* CaPTe3 [P2_1/c]: ML-r2SCAN+rVV10 shear modulus of elasticity 14 GPa
* HfCo6Si6 [P6/mmm]: ML-r2SCAN meta-GGA shear modulus of elasticity 143 GPa
* Nb3Mn2Tc3 [P-6m2]: ML-r2SCAN meta-GGA shear modulus of elasticity 90 GPa
* Be4ZrN4 [P42/n]: ML-r2SCAN meta-GGA shear modulus of elasticity 114 GPa
* YAg3Cl6 [R-3]: ML-r2SCAN+rVV10 shear modulus of elasticity 8 GPa
* Ti2V3C4 [C2/m]: ML-DFT-LDA shear modulus of elasticity 170 GPa
* TiTa2V2C3 [R-3m]: ML-r2SCAN meta-GGA shear modulus of elasticity 146 GPa
* Ba2MgGa3Pt2Rh2 [C2/m]: ML-r2SCAN meta-GGA shear modulus of elasticity 28 GPa
* Ca4SbP2Te [P2/m]: ML-r2SCAN+rVV10 shear modulus of elasticity 28 GPa
* La2Mg2TaGaO9 [P1]: ML-r2SCAN meta-GGA shear modulus of elasticity 82 GPa
* AuMn [Pm-3m]: ML-r2SCAN meta-GGA shear modulus of elasticity 30 GPa
* Tb3Mg3Ga8 [Immm]: ML-r2SCAN meta-GGA shear modulus of elasticity 47 GPa
* AmB4O7 [Pmn2_1]: ML-r2SCAN meta-GGA shear modulus of elasticity 125 GPa
* Ba3CaSc2Ta2O12 [P4_2/mcm]: ML-r2SCAN meta-GGA shear modulus of elasticity 99 GPa
* HfTa3V2Ni10 [P4/nmm]: ML-r2SCAN meta-GGA shear modulus of elasticity 85 GPa
* CaAcPt4 [F-43m]: ML-r2SCAN meta-GGA shear modulus of elasticity 57 GPa